Sc3CuGeS7 (space group P63), Cu on Sc's site, in the growth that favours it most / ML-r²SCAN with HSE06 band edges (remark: further charges may be stable) / defect formation energy at mid-gap: 1.0 eV
Cd3(SbO4)2 (space group P21/c), C_Sb defect, defect formation energy minimized over growth conditions / ML-r²SCAN with HSE06 band edges (remark: further charges may be stable) / defect formation energy at mid-gap: 3.0 eV
Ti3O5(SeO3) (space group P1), O vacancy, in the growth that favours it most / ML-r²SCAN with HSE06 band edges (remark: further charges may be stable) / defect formation energy at mid-gap: 1.0 eV
HfS3 (space group Cmcm), H on S's site, in the growth that favours it most / ML-r²SCAN+rVV10 with HSE06 band edges (remark: further charges may be stable) / defect formation energy at mid-gap: 1.6 eV